Surrogate-model predictions

formula	theory	remark	work per unit area to separate the interface into two free surfaces [J m-2]
SrMg2Sb2(0001) [P-3m1] on top of actinium oxide (0001) [P-3m1]	ML-predicted r²SCAN+rVV10	-	0.95
potassium sulfate (100) [Pnma] on top of gallium nitride (11-20) [P6_3mc]	ML-predicted r²SCAN+rVV10	-	0.59
diyttrium carbide (0001) [R-3m] on top of silicon(110) [Fd-3m]	ML-predicted r²SCAN+rVV10	this method failed a lab check: work of separation	3.31
beryllium(0001) [P6_3/mmc] on top of platinum diselenide (0001) [P-3m1]	ML-predicted r²SCAN+rVV10	-	0.5
VRh3(100) [Pm-3m] on top of magnesium silicon arsenide (001) [I-42d]	ML-predicted r²SCAN+rVV10	this method failed a lab check: work of separation	3.26
potassium iodide (100) [Fm-3m] on top of calcium cyanamide (01-12) [R-3m]	ML-predicted r²SCAN+rVV10	-	0.26
palladium monotelluride (10-10) [P6_3/mmc] on top of tantalum disulfide (0001) [P6_3/mmc]	ML-predicted r²SCAN+rVV10	-	0.37
niobium nitride (10-10) [P-6m2] on top of LaPd3(110) [Pm-3m]	ML-predicted r²SCAN+rVV10	-	2.28
Cmce Ga(100) on Pm-3m HfRu(111)	ML-predicted r²SCAN+rVV10	-	3.97
YCu5(11-21) [P6/mmm] on top of argon(111) [Fm-3m]	ML-predicted r²SCAN+rVV10	this method failed a lab check: work of separation	0.18
Ti3Ge(110) [I-4] on top of PdCu3(100) [Pm-3m]	ML-predicted r²SCAN+rVV10	-	3.34
SrMg(100) [Pm-3m] on top of molybdenum diboride (10-11) [R-3m]	ML-predicted r²SCAN+rVV10	-	3.25